triclinic TiMnCu$_{2}$Na$_{4}$O$_{8}$ (space group P$\bar{1}$, No. 2) was studied in ML-r2SCAN+U, where its formation enthalpy equals -1.93 eV atom⁻¹.
Within ML-r2SCAN+U, triclinic C$_{12}$H$_{14}$MnN$_{4}$O$_{14}$ (space group P$\bar{1}$, No. 2) is found to have a formation enthalpy of -0.73 eV atom⁻¹.
Within ML-r²SCAN, RhNb2O6 (space group Pnnm) is found to have a shear modulus μ of 81 GPa.
YPdGe (space group P2/c) was studied in ML-r²SCAN, where its shear modulus μ equals 50 GPa.
AlHfON glass (25.3 at.% Al, 15.5 at.% Hf, 39.7 at.% O and 19.5 at.% N) was studied in ML-r²SCAN (remark: a learned potential made the glass), where its dielectric constant κ (static) equals 14.2.
Within ML-r2SCAN+rVV10, MgZn3Se4 (space group P-43m) is found to have a mean κ$_{lat}$ at room temperature with no phonon–isotope scattering (r2SCAN phonon BTE) of 13.6 W/m-K.
The selenium vacancy (V$_{Se}$) in orthorhombic InSbSe$_{3}$ (space group Pnma, No. 62) (at the allowed chemical potentials that minimize its formation energy) was studied in ML-r2SCAN+rVV10 with HSE06 band edges (remark: further charges may be stable), where its energy of defect formation with the Fermi level at the gap centre equals 0.86 eV.
hexagonal Rh$_{3}$Fe$_{2}$Nb (space group P$\bar{6}$2m, No. 189) was studied in ML-r²SCAN, where its bulk modulus equals 217 GPa.
the In$_{0.625}$Al$_{0.1875}$Ga$_{0.1875}$As/InAsP (P fraction 0.3125) interface, pseudomorphic on In$_{0.34}$Al$_{0.66}$As(001) was studied in ML-HSE06 with spin–orbit coupling (remark: this method failed a lab check), where its ΔE$_{c}$ (InAs$_{0.6875}$P$_{0.3125}$ relative to In$_{0.625}$Al$_{0.1875}$Ga$_{0.1875}$As) equals -0.17 eV.
Within ML-HSE06 with spin–orbit coupling, the InAsP (P fraction 0.0625)/HgMgSe (Hg fraction 0.125) interface, pseudomorphic on In$_{0.875}$Al$_{0.125}$As(001) (remark: this method failed a lab check) is found to have a ΔE$_{v}$ (InAs$_{0.9375}$P$_{0.0625}$ relative to Hg$_{0.125}$Mg$_{0.875}$Se) of 1.33 eV.
Within ML-r2SCAN+rVV10 with HSE06 band edges, cubic ScAs(100) on cubic SrO(100) (remark: this method failed a lab check) is found to have an electron injection barrier of 1.92 eV.
rhombohedral Al$_{2}$Ir$_{2}$Rh$_{2}$TiTa (space group R3m, No. 160) was studied in ML-r²SCAN, where its bulk modulus equals 239 GPa.
Within ML-r2SCAN+rVV10 with HSE06 band edges, Fddd BaAu2P4(111) on Fd-3m Si(100) is found to have a ΔE$_{v}$ (BaAu$_{2}$P$_{4}$ relative to Si) of 0.07 eV.
Within ML-GGA-PBEsol, a (010)-oriented surface of orthorhombic La$_{4}$RbGe$_{5}$ (space group Cmcm, No. 63) is found to have a specific surface energy of 0.13 J/m^2.
Within ML-r²SCAN, monoclinic NbLaRa$_{2}$P$_{2}$O$_{11}$ (space group P2$_{1}$, No. 4) is found to have a high-frequency relative permittivity of 3.27.
A (001)-oriented surface of tetragonal VLuO$_{4}$ (space group I4$_{1}$/a, No. 88) was studied in an ML model of the study of adsorption in HSE06+D4 (starting from r2SCAN's structures), where its H* adsorption energy ΔE$_{ads}$ (hybrid DFT, HSE06+D4) equals -0.39 eV.
Within ML-r2SCAN, from the Fermi surface, orthorhombic CdAg$_{2}$La (space group Pnma, No. 62) is found to have a mean plasma frequency of 2.69 eV.
Within ML-r²SCAN, tetragonal Mo$_{2}$Nb$_{6}$TiZr (space group P4/mmm, No. 123) is found to have an estimated bandgap of 0.00 eV.
Within ML-DD-RSH-CAM, an oxygen-on-phosphorus substitution (O$_{P}$) in hexagonal GaP (space group P6$_{3}$mc, No. 186) (remark: further charges may be stable) is found to have a trap level E$_{t}$ − E$_{v}$ (1-/0) of 1.47 eV.
Within ML-r2SCAN+rVV10 with HSE06 band edges, the BeO(11$\bar{2}$0)/Ir(111) interface is found to have an electron injection barrier of 5.76 eV.
orthorhombic CrSc$_{2}$SbO$_{8}$ (space group Cmmm, No. 65) was studied in ML-r2SCAN+U, where its CBM effective mass equals 3.0 m_e.
the Sr-terminated SrZrO$_{3}$(010)/Fe(110) interface was studied in ML-r2SCAN+rVV10 with HSE06 band edges, where its electron injection barrier equals 1.41 eV.
cubic AlTl$_{7}$As$_{8}$ (space group F$\bar{4}$3m, No. 216) was studied in ML-r²SCAN, where its direction-averaged coefficient of linear thermal expansion (CLTE) at room temperature equals 6.9 ×10⁻⁶ K⁻¹.
orthorhombic CoGaSe$_{3}$ (space group Pnma, No. 62) was studied in ML-r2SCAN+rVV10, where its estimated bandgap equals 0.93 eV.